Rough figures, taken from calculations and perturbed at random.

In this work, the Schottky barrier to the valence band for titanium aluminide on zinc telluride (110) (remark: this method failed a lab check: a barrier's change between two contacts on one III–V crystal; this method failed a lab check: a barrier's change between two nitrides or other such compounds on Si or Ge) at the approximate r2SCAN with HSE06 band edges level is 0.83 eV.
Entry for a nearest-neighbor C(B)–S(N) pair in boron nitride (BN) (F-43m) (remark: C_B–S_N can rearrange into a lower defect): approximate r²SCAN binding energy (> 0 is attractive) for (C(B)–S(N))^•• from C(B)^• + S(N)^• = about -0.9 eV.
We report the approximate PBE0 (+1/0) level relative to the valence band maximum for a nearest-neighbor Y(Hf)–Zr(Hf) pair in hafnium dioxide (HfO2) (Pca21) as 1.01 eV.
The short answer is that the approximate HSE migration barrier for 3D diffusion for Hf interstitial migration in calcium difluoride (CaF2) (Fm-3m, fluorite-type, +2 charge state, unpaired electrons: 2) is 2.72 eV.
Estimated ΔE relative to the closest pair (lowest found, q = -2, d = 4.47 Å) for Mg on Ga's site next to Zn on Ga's site in beta-Ga2O3 (C2/m) (approximate r²SCAN): about -0.37 eV.
